## non-crystalline Y0.49Si0.29La0.22O1.645
ML-DFT-HSE06 results
remark: a learned potential made the glass
predicted bandgap with tail states: 5.40 eV

## amorphous Ge17Se58S25
ML-DFT-HSE06 results
remark: a learned potential made the glass
predicted energy gap excluding band tails: 2.57 eV

## non-crystalline Si0.73Al0.21La0.06O1.865
ML-DFT-r2SCAN results
remark: a learned potential made the glass
predicted bandgap with tail states: 4.46 eV

## non-crystalline Al0.64Si0.25La0.11O1.625
ML-DFT-r2SCAN results
remark: a learned potential made the glass
predicted bandgap with tail states: 4.24 eV

## non-crystalline Ge0.22Si0.22S0.56
ML-DFT-HSE06 results
remark: a learned potential made the glass
predicted energy gap excluding band tails: 2.70 eV

## non-crystalline Ge0.11Sb0.19Te0.7
ML-DFT-HSE06 results
remark: a learned potential made the glass
predicted energy gap excluding band tails: 1.17 eV

## non-crystalline Mg0.59Si0.28Al0.13O1.345
ML-DFT-HSE06 results
remark: a learned potential made the glass
predicted bandgap with tail states: 5.08 eV

## non-crystalline Ga0.43Si0.22Te0.35
ML-r2SCAN+D3 results
remark: a learned potential made the glass
predicted energy gap excluding band tails: 1.39 eV

## non-crystalline Ga0.15Sr0.14Sb0.15Se0.56
ML-r2SCAN+D3 results
remark: a learned potential made the glass
predicted energy gap excluding band tails: 1.93 eV

## non-crystalline Si0.09As0.53Te0.06Se0.32
ML-DFT-HSE06 results
remark: a learned potential made the glass
predicted energy gap excluding band tails: 1.96 eV

## non-crystalline Si0.2Te0.24Se0.56
ML-DFT-HSE06 results
remark: a learned potential made the glass
predicted energy gap excluding band tails: 2.06 eV

## non-crystalline Si0.36Al0.28Y0.22Ta0.14O1.82
ML-DFT-r2SCAN results
remark: a learned potential made the glass
predicted bandgap with tail states: 4.18 eV

## non-crystalline aluminum tantalum oxynitride (Ta/(Al+Ta) = 0.17, N/(N+O) = 0.37)
ML-DFT-HSE06 results
remark: a learned potential made the glass
predicted bandgap with tail states: 3.71 eV

## non-crystalline Ga0.84Al0.16O1.5
ML-DFT-HSE06 results
remark: a learned potential made the glass
predicted bandgap with tail states: 4.21 eV

## non-crystalline Te0.24Se0.76
ML-r2SCAN+D3 results
remark: a learned potential made the glass
predicted energy gap excluding band tails: 1.20 eV

## non-crystalline Si0.1Te0.64S0.26
ML-DFT-HSE06 results
remark: a learned potential made the glass
predicted energy gap excluding band tails: 1.50 eV

## non-crystalline Si0.66Al0.28La0.06O1.83
ML-DFT-HSE06 results
remark: a learned potential made the glass
predicted bandgap with tail states: 5.74 eV

## amorphous Sb16Ge9Al17Te58
ML-r2SCAN+D3 results
remark: a learned potential made the glass
predicted energy gap excluding band tails: 1.21 eV

## non-crystalline Ge0.41Sb0.1S0.49
ML-DFT-HSE06 results
remark: a learned potential made the glass
predicted energy gap excluding band tails: 1.96 eV

## amorphous Si58Al42 oxynitride with 23% N
ML-DFT-r2SCAN results
remark: a learned potential made the glass
predicted bandgap with tail states: 3.73 eV

## non-crystalline Ga0.2Ge0.43Se0.37
ML-DFT-HSE06 results
remark: a learned potential made the glass
predicted energy gap excluding band tails: 1.81 eV

## non-crystalline Si0.67Ti0.24Al0.09O1.955
ML-DFT-HSE06 results
remark: a learned potential made the glass
predicted bandgap with tail states: 4.67 eV

## amorphous As30Ga58Se12
ML-DFT-HSE06 results
remark: a learned potential made the glass
predicted energy gap excluding band tails: 1.93 eV

## amorphous As81Al19 oxide
ML-DFT-HSE06 results
remark: a learned potential made the glass
predicted bandgap with tail states: 4.56 eV

## non-crystalline Ga0.95Al0.05O1.5
ML-DFT-HSE06 results
remark: a learned potential made the glass
predicted bandgap with tail states: 4.10 eV

## non-crystalline Ge0.26Si0.09S0.65
ML-DFT-HSE06 results
remark: a learned potential made the glass
predicted energy gap excluding band tails: 3.02 eV

## non-crystalline Si0.68La0.32O1.84
ML-DFT-r2SCAN results
remark: a learned potential made the glass
predicted bandgap with tail states: 4.55 eV

## non-crystalline silicon aluminum oxynitride (Al/(Si+Al) = 0.11, N/(N+O) = 0.29)
ML-DFT-HSE06 results
remark: a learned potential made the glass
predicted bandgap with tail states: 4.87 eV

## non-crystalline Si0.53Al0.4Sc0.07O1.765
ML-DFT-r2SCAN results
remark: a learned potential made the glass
predicted bandgap with tail states: 4.38 eV

## non-crystalline Ga0.22Sb0.12S0.66
ML-DFT-HSE06 results
remark: a learned potential made the glass
predicted energy gap excluding band tails: 2.26 eV

## amorphous Si36Co35Y22Ti7 oxide
ML-DFT-HSE06 results
remark: a learned potential made the glass
predicted bandgap with tail states: 4.49 eV

## amorphous Sc73La27 oxide
ML-DFT-r2SCAN results
remark: a learned potential made the glass
predicted bandgap with tail states: 3.94 eV